Machine-learning estimates, not calculations

Sn(100) on an AlInN$_2$(100) [wurtzite (11-20)] substrate / surrogate r2SCAN+rVV10 (remark: this method failed a lab check: work of separation) / work of separation 1.45 J/m²
TiO$_2$(110) (P4$_2$/mnm) on a RbHgF$_3$(110) substrate / surrogate r2SCAN+rVV10 / work of separation 1.29 J/m²
Al(001) on Sr-ended SrHfO3(010) (orthorhombic perovskite structure) / surrogate r2SCAN+rVV10 (remark: this method failed a lab check: a work of adhesion's change between two substrates) / work of separation 1.03 J/m²
ScB$_2$(10-11) on a VN(100) substrate / surrogate r2SCAN+rVV10 / work of separation 2.59 J/m²
Sb(0001) on a bcc W(100) substrate / surrogate r2SCAN+rVV10 / work of separation 2.77 J/m²
Nb$_2$AlC(10-10) on a Mo$_2$C(101) substrate / surrogate r2SCAN+rVV10 / work of separation 3.79 J/m²
Ir$_2$P(110) on a HfB$_2$(0001) substrate / surrogate r2SCAN+rVV10 / work of separation 5.76 J/m²
Rh(100) on a LaZn$_5$(0001) substrate / surrogate r2SCAN+rVV10 / work of separation 4.39 J/m²
LiGa(111) on an Y$_5$Ge$_3$(0001) substrate / surrogate r2SCAN+rVV10 / work of separation 1.5 J/m²
P63/mmc Er(0001) on Pm-3m MgPd(100) / surrogate r2SCAN+rVV10 / work of separation 3.5 J/m²
Fm-3m SrO(100) on P-4m2 HgCdTe2(112) [zincblende (110)] / surrogate r2SCAN+rVV10 / work of separation 0.38 J/m²
ZnSiAs$_2$(110) on a TlI(001) substrate / surrogate r2SCAN+rVV10 / work of separation 0.42 J/m²
Ti$_3$B$_4$(001) on a LaVO$_4$(001) substrate / surrogate r2SCAN+rVV10 (remark: this method failed a lab check: work of separation) / work of separation 2.09 J/m²
I4/mmm TiAl3(001) on P4/mbm V3B2(100) / surrogate r2SCAN+rVV10 / work of separation 4.62 J/m²
CuInTe$_2$(110) on an YF$_3$(010) substrate / surrogate r2SCAN+rVV10 / work of separation 0.33 J/m²
PdSb$_2$(100) on an InBr(010) substrate / surrogate r2SCAN+rVV10 (remark: this method failed a lab check: work of separation) / work of separation 0.41 J/m²
TiRu(110) on a Nb(100) substrate / surrogate r2SCAN+rVV10 / work of separation 4.2 J/m²
Sc$_3$InN(111) on a SiC(111)B (F-43m) substrate / surrogate r2SCAN+rVV10 (remark: this method failed a lab check: work of separation) / work of separation 4.47 J/m²
Bi(0001) on a PtCoO$_2$(01−12) (delafossite structure) substrate / surrogate r2SCAN+rVV10 (remark: this method has passed no lab check, and failed one on pairs that react) / work of separation 0.88 J/m²
BaPd(111) on a FeSi$_2$(010) substrate / surrogate r2SCAN+rVV10 (remark: this method failed a lab check: work of separation) / work of separation 2.08 J/m²
Ag(001) on an Y$_2$Si$_2$O$_7$(110) (thortveitite structure) substrate / surrogate r2SCAN+rVV10 (remark: this method failed a lab check: a work of adhesion's change between two substrates) / work of separation 0.74 J/m²
TaRu(101) on a PbTe(110) substrate / surrogate r2SCAN+rVV10 (remark: this method failed a lab check: work of separation) / work of separation 1.66 J/m²
V$_3$Ge(100) on a hexagonal NbN(10-10) substrate / surrogate r2SCAN+rVV10 / work of separation 3.14 J/m²
I4/mmm Ba2ZrS4(001) on Pnma YF3(010) / surrogate r2SCAN+rVV10 / work of separation 0.33 J/m²
Ta$_2$AlC(0001) on a PdGe(011) substrate / surrogate r2SCAN+rVV10 / work of separation 3.59 J/m²
Li$_3$Sb(110) on a Ca$_2$PI(10-14) substrate / surrogate r2SCAN+rVV10 / work of separation 0.75 J/m²
CaF$_2$(111) on a Na$_2$S(111) substrate / surrogate r2SCAN+rVV10 / work of separation 0.32 J/m²
SnTe(111) on a CsICl$_2$(12-32) substrate / surrogate r2SCAN+rVV10 / work of separation 0.21 J/m²
WSi$_2$(101) on a MoB(001) substrate / surrogate r2SCAN+rVV10 / work of separation 3.66 J/m²
Rh(111) on a B-terminated YB$_2$(0001) (aluminium diboride structure) substrate / surrogate r2SCAN+rVV10 (remark: this method has passed no lab check, and failed one on pairs that react) / work of separation 5.91 J/m²
ZrSi$_2$(021) on a RhTe(10-10) substrate / surrogate r2SCAN+rVV10 / work of separation 1.83 J/m²
BaS(100) on a K$_2$PdCl$_4$(001) substrate / surrogate r2SCAN+rVV10 / work of separation 0.28 J/m²